Learned estimates of DFT results for real and hypothetical materials (not calculations):

We ran an ML model of a dielectric-dependent hybrid with spin–orbit coupling on Ba0.5Sr0.5TiO3/La0.5Bi0.5ScO3 on Sr0.5Pb0.5Zr0.5Hf0.5O3(001) (remark: this method failed a lab check) and found that its electron barrier from the first layer into the second is 1.08 eV.
When Ta2NiGe [P21/m] is calculated with ML-PBEsol, the estimated band gap is 0.00 eV.
We ran ML-r2SCAN+rVV10 on a cubic AlAs(110)/CrVO4-type InVO4(010) junction (remark: this method failed a lab check) and found that its work of separation is 1.56 J/m².
We ran ML-r2SCAN on the dilute limit of Cu doping in fcc Pd and found that its heat of solution from its element is -0.19 eV.
When RbCu2VSe4 [Ama2] is calculated with ML-r2SCAN, the electronic permittivity by r2SCAN is 6.31.
We ran ML-r2SCAN on the dilute limit of Ru doping in bcc W and found that its heat of solution from its element is 0.86 eV.
When Sr4BaMgAl4N8 [C2, no. 5] is calculated with ML-r2SCAN, the energy of formation is -1.17 eV per atom.
When the cubic NaCl(100)/tetragonal ZnCN2(100) heterojunction, fit 2 is calculated with ML-r2SCAN+rVV10 with HSE06 band edges, the valence offset (film less substrate) is -1.21 eV.
When I4/mmm WSi2(001) on Fd-3m MgAl2O4(111) is calculated with ML-r2SCAN+rVV10 (remark: this method failed a lab check), the work of separation is 2.58 J/m².
When the Sb(01-12)/1L ZrS2 junction is calculated with ML-r2SCAN+rVV10 with HSE06 band edges (remark: this method failed a lab check), the electron barrier is 0.27 eV.
When an Yb(OH)3(0001) slab [R-3, no. 148] (from the bulk band edges) is calculated with ML-r2SCAN, the ionization potential is 5.00 eV.
We ran ML-r2SCAN+rVV10 on the (210) surface of Be5SeS4 [I-4] and found that its ionization potential is 6.59 eV.